Machine-learning estimates, not calculations

- HfO2 (P21/c), Sc migration by the interstitial mechanism, monoclinic, charge +3: surrogate HSE06 migration barrier 2.5 eV
- 4H-silicon carbide, C(i)–Mn(i) center: estimated HSE06 Eb for neutral pair from neutral constituents (isolated defects minus complex) 2.73 eV
- silicon-I, Bi(Si)–Cu(i) center: estimated HSE06 (remark: shallow levels aren't counted) (0/1+) charge transition level below the CBM 0.33 eV
- bixbyite indium oxide (Ia-3, no. 206), Cr(i)–Fe(i) center: ML-HSE06 (remark: shallow levels aren't counted) (3+/4+) charge transition level above the VBM 1.3 eV
- Al2O3 (R-3c), N migration by the interstitial mechanism, corundum, charge -1: ML-predicted HSE06 migration barrier 2.09 eV
- monoclinic zirconia (P2_1/c, no. 14), In(Zr)–Sc(Zr) center: ML-HSE06 Eb for EF at midgap (isolated defects minus complex) -0.14 eV